Surrogate-model predictions

| crystal | theory | remark | work of separation [J m-2] |
|---|---|---|---|
| 1T'-MoTe2 (001)/Er (0001) | ML-predicted r2SCAN+rVV10 | - | 2.22 |
| C2/c SrSiO3(100) on F-43m InAs(110) | ML-predicted r2SCAN+rVV10 | - | 0.56 |
| Im-3m Li(110) on P63mc GaN(10-10) | ML-predicted r2SCAN+rVV10 | this method failed a lab check: work of separation | 1.82 |
| Fe3Si (100)/Sm2O2Se (01-11) | ML-predicted r2SCAN+rVV10 | this method failed a lab check: work of separation | 2.01 |
| YGa2 (10-11)/In (101) | ML-predicted r2SCAN+rVV10 | - | 1.5 |
| ZrSe3 (101)/ZnAs (010) | ML-predicted r2SCAN+rVV10 | - | 0.42 |
| I4/mmm Pt2Si(101) on Fd-3m Si(110) | ML-predicted r2SCAN+rVV10 | this method failed a lab check: work of separation | 2.88 |
| NbIr (101)/NaBr (100) | ML-predicted r2SCAN+rVV10 | this method failed a lab check: work of separation | 0.56 |
| HoTe (100)/TbMg (100) | ML-predicted r2SCAN+rVV10 | - | 1.59 |
| Nb5Se4 (100)/Fe (110) | ML-predicted r2SCAN+rVV10 | - | 1.99 |
| VRh3 (110)/ZrB12 (100) | ML-predicted r2SCAN+rVV10 | - | 4.33 |
| interface between Zn (0001) and OsO2 (101) (rutile structure) | ML-predicted r2SCAN+rVV10 | this method has passed no lab check, and failed one on pairs that react | 1.4 |